According to ML-r2SCAN, BaSi on CdTe(110) has an interface energy of -1.29 J/m².
According to ML-DD-RSH-CAM, a N interstitial (N_{i}) in CaWON2 [Pna2_1] (remark: further charges may be stable) has a transition level above valence band (+1/0) of 1.30 eV.
At the ML-HSE06 level, CdSO4 [Pnma] shows an electronic permittivity of 2.75.
According to ML-r2SCAN, amorphous Sr80W20 (remark: a learned potential made the glass) has a density of 4.09 g/cm³.